Surrogate-model predictions for materials that may not exist:

Within ML-r2SCAN, amorphous Hf3La (remark: a learned potential made the glass) is found to have a material density of 11.21 g/cc.
Within ML-r2SCAN with HSE06 band edges, YGa on AlN(0001) (remark: this method failed a lab check) is found to have an n-type barrier height of 2.27 eV.
Within ML-HSE06, LiBaAl3N4 in P42/m is found to have an estimated band-gap energy of 3.51 eV.
Mo2S3 on a Si(100) substrate, with B segregated at the interface was studied in ML-r2SCAN, where its interface energy E_int equals 0.84 J/m^2.
Within ML-r2SCAN+U, NdCoB5O10 in P21/c (remark: 4f levels left out) is found to have an estimated band-gap energy of 3.84 eV.
an Os(0001) coating on Hf-terminated orthorhombic perovskite-structured SrHfO3(010) was studied in ML-r2SCAN+rVV10 (remark: this method failed a lab check), where its ideal work of separation equals 1.61 J/m^2.
Al3Mg on a-HfO2 was studied in ML-r2SCAN (remark: a learned potential made the glass), where its work per unit area to separate the interface without relaxation equals 2.01 J/m^2.
a-Tm0.9La0.1O1.5 on a monolayer WSe2 substrate was studied in ML-r2SCAN with hybrid band edges (remark: a learned potential made the glass; this method failed a lab check; 4f levels left out), where its conduction band discontinuity (Tm0.9La0.1O1.5 relative to WSe2) equals 2.62 eV.